Estimated by a model fitted to DFT

face-centered cubic Al(110) on top of orthorhombic Cr₃C₂(100) was studied in ML-predicted r2SCAN+rVV10, where its work of interfacial separation equals 4.04 J m-2.